Estimated by a model fitted to DFT

crystal; space group; system; method; remark; result
bulk 2H-WS2; -; one O atom in place of a host S atom directly beside substitutional F on the S site; surrogate HSE06; shallow levels aren't counted; +1/0 thermodynamic level (from VBM) 0.68 eV
HfZrO4; Pc; magnesium at a hafnium site next to antimony in place of one zirconium atom, an ordered alloy; ML-HSE06; -; binding energy for E_F pinned at the host's own trapped hole's level 0.24 eV
InGaZnO4; P2/m; single Mg atom replacing In paired with a single Li atom replacing Ga at nearest-neighbour distance, an ordered alloy; ML-HSE06; -; pair binding energy (Li_Ga(0) + Mg_In(0) → Li_Ga–Mg_In(0)) 0.58 eV
baddeleyite-type HfO2; -; Y occupying one Hf site next to the N_i defect; ML-predicted HSE06; -; binding energy evaluated at mid-gap -0.03 eV
bixbyite In2O3; Ia-3; complex of Mg at an In site and a N interstitial; ML-estimated HSE06; -; neutral-state association energy 2.3 eV
α-Al2O3; -; S-on-O substitution and the Ga-on-Al substitution side by side; ML-estimated HSE06; shallow levels aren't counted; transition level above valence band (0/-2) 7.25 eV
zinc-blende CdTe; F-43m; Ag substituting for Cd in the first coordination shell of the V_Cd defect; surrogate HSE06; -; neutral-state association energy 0.37 eV
Si2N2O; Cmc21; substitutional Fe on the Si sublattice paired with La in place of one Si atom; ML-estimated HSE06; -; equilibrium binding energy at the conduction band's bottom -1.04 eV